Formula & Symmetry & Method & Result \\
\hline
intermetallic YSc$_5$In$_3$ & P6$_3$/mcm & ML-r2SCAN meta-GGA & rms Fermi velocity 2.2 ×10⁵ m/s \\
CaPr(PO$_4$)$_2$ & C2/m & ML-r2SCAN meta-GGA & hole Frohlich coupling 6 \\
ordered MgGa$_{1.5}$In$_{1.5}$ & P2/c & ML-r2SCAN meta-GGA & elastic constant (C33) 64 GPa \\
intermetallic NiPtGa$_2$ & P4/mmm & ML-r2SCAN meta-GGA & reflectance (dip in reflectance) 43 % \\
scandium iridium gallium boride ScIr$_2$GaB & Cmcm & ML-r2SCAN meta-GGA & cohesive energy with spin-orbit coupling 5.9 eV/atom \\
intermetallic Fe$_3$Rh$_4$Ru & R-3m & ML-r2SCAN meta-GGA & width of hyperbolic range 0.00 eV \\
Si2GaV2B6 & Cmmm & ML-r2SCAN meta-GGA & interband ε2 (2 eV) 20 \\
Th2MgGe4Si3 & P-4m2 & ML-r2SCAN meta-GGA & width of hyperbolic range 0.00 eV \\
CuSe & Pmmn & ML-r2SCAN+rVV10 & reflectance (450 nm) 24 % \\
C$_6$F$_{16}$Br$_2$GeP$_2$ & C2/c & ML-r2SCAN+rVV10 shifted to the HSE06 gap & onset of direct absorption at 1 per μm 5.5 eV \\
Ru$_7$B$_3$(0001)/Cu(111) stack & - & ML-r2SCAN+rVV10 & contact potential -0.2 eV \\
BaMn$_2$OSe$_2$ & P4/mmm & ML-r2SCAN meta-GGA & hydrostatic bulk modulus 61 GPa \\